Properties predicted by machine learning for possibly hypothetical materials

When PbCu2SnS4 (I-42m) is calculated with ML-r2SCAN, the mean sound speed is 1.7 km/s. When Pd2Au2Zn (I4/mmm) is calculated with ML-r2SCAN, the mean sound speed is 1.9 km/s. We ran ML-r2SCAN on Ba2Sr5Au4 (C2/m) and found that its mean sound speed is 1.5 km/s. We ran ML-r²SCAN+rVV10 on Sb5Se8 (F-43m) and found that its mean sound speed is 1.11 km/s. When Y2In17 (R-3m) is calculated with ML-r2SCAN, the mean sound speed is 1.3 km/s. When Na3BrCl2 (P63mc) is calculated with ML-r2SCAN, the mean sound speed is 2.1 km/s. When ScLa8Yb4 (C2/m) is calculated with ML-r2SCAN, the mean sound speed is 1.7 km/s. We ran ML-r²SCAN+U on Sn2FeReO6 (P21/c) and found that its mean sound speed is 2.8 km/s. When Nd4Y11S22 (C2/m) is calculated with ML-r2SCAN, the mean sound speed is 3.3 km/s. When ZnIr6Pt3Rh2 (Cm) is calculated with ML-r2SCAN, the mean sound speed is 3.0 km/s. When Ca2Ti2B2C (C2/m) is calculated with ML-r2SCAN, the mean sound speed is 4.4 km/s. We ran ML-r²SCAN+rVV10 on MgCl2 (P-3m1) and found that its mean sound speed is 2.7 km/s. We ran ML-r2SCAN on NiGeP2 (Pmn21) and found that its mean sound speed is 4.0 km/s. When Zr2PtTi8 (P4/mmm) is calculated with ML-r2SCAN, the mean sound speed is 3.1 km/s. When FeRuP2 (Pmc21) is calculated with ML-r2SCAN, the mean sound speed is 4.6 km/s. We ran ML-r2SCAN on La2Zn5Al3 (P-4m2) and found that its mean sound speed is 3.1 km/s.